Machine-learning estimates, not calculations

| Compound | Space group | System | Theory | Complex binding energy, Lu_Hf(-1) + Co_i(-1) → Lu_Hf–Co_i(-2) [eV] |
|---|---|---|---|---|
| monoclinic HfO2 | P21/c | complex of Co at an interstitial site and the Lu_Hf substitutional defect at nearest-neighbour separation | estimated HSE06 | 0.02 |